Estimated by a model fitted to DFT

Compound	Space group	Case	Functional	Remark	Result
wurtzite GaN	P63mc	complex of an As_Ga substitution and a Be_i interstitial	ML-HSE06	-	binding energy at E_F = mid-gap -1.01 eV
SiC	F-43m	+3 state of mobile interstitial Ti, 3C	ML-estimated r2SCAN	-	migration barrier 2.8 eV
ZB GaAs	-	substitutional Nb on the Ga sublattice paired with an extra, interstitial Be atom	ML-predicted HSE06	-	pair binding energy for a Fermi level at the conduction band's bottom 0.59 eV
α-Al2O3	R-3c	Ge on Al's site next to Li on Al's site	surrogate HSE06	-	pair binding energy for a Fermi level at mid-gap 1.18 eV
monoclinic ZrO2	P21/c	W_Zr-Y_Zr pair	estimated HSE06	shallow levels aren't counted	thermodynamic charge transition level (0/-1) from the valence band 3.74 eV
quartz (SiO2)	P3221	nearest-neighbour pair of an extra H atom between lattice sites and interstitial Cu	surrogate HSE06	-	binding energy (positive if they attract) (Cu_i(+2) + H_i(+1) → Cu_i–H_i(+3)) -1.79 eV
bixbyite In2O3	-	one Al atom in place of a host In atom next to one Li atom in an interstitial position	estimated HSE06	-	binding energy (positive if they attract) (Fermi level at mid-gap) 0.2 eV
wurtzite ZnO	P63mc	Cr interstitial beside a Cu atom occupying a Zn site	surrogate HSE06	-	neutral-state association energy 1.14 eV